Machine-learning estimates, not calculations

When Fd-3m YRh2(110) on Fm-3m K2S(110) is calculated with ML-r2SCAN+rVV10 (remark: this method failed a lab check: work of separation), the work of separation is 1.27 J/m².
We ran ML-r2SCAN+rVV10 on wurtzite-stannite Cu2MgSiSe4(010)/fergusonite GdNbO4(22-1) and found that its work of separation is 0.73 J/m².